Surrogate-model predictions for possibly hypothetical materials (not first-principles results).

* C17H12BrIO (space group P-1): ML-r2SCAN+SOC linear spin-splitting coefficient for holes 0.0000 eV Å
* NaSr2TaN3F (space group Pbca): ML-r2SCAN+SOC linear spin-splitting coefficient for holes 0.0000 eV Å
* N16H8F6O2 (space group P21/c): ML-r2SCAN+SOC linear spin-splitting coefficient for holes 0.0000 eV Å
* CsLa(SO4)2 (cesium lanthanum sulfate) (space group P21/c): ML-r2SCAN+SOC linear spin-splitting coefficient for holes 0.0000 eV Å
* Ru9SiO20 (space group C2/m): ML-r2SCAN+SOC linear spin-splitting coefficient for holes 0.0000 eV Å
* C10H5Br2GeO2 (space group P-1): ML-r2SCAN+SOC linear spin-splitting coefficient for holes 0.0000 eV Å
* Sr2CaMoO6 (space group Pmmn): ML-r2SCAN+SOC linear spin-splitting coefficient for holes 0.0000 eV Å
* ordered Sr0.5Ca0.5Te2O5 (space group P-1): ML-r2SCAN+SOC linear spin-splitting coefficient for holes 0.0000 eV Å
* N34H20F4O2 (space group P-1): ML-r2SCAN+SOC linear spin-splitting coefficient for holes 0.0000 eV Å
* Sb7AsF24 (space group Cc): ML-r2SCAN+SOC linear spin-splitting coefficient for holes 0.0672 eV Å
* Hg3HfSe2Cl6 (space group P21/c): ML-r2SCAN+SOC linear spin-splitting coefficient for holes 0.0000 eV Å
* Sb3IrSe6 (space group R-3): ML-r2SCAN+SOC linear spin-splitting coefficient for holes 0.0000 eV Å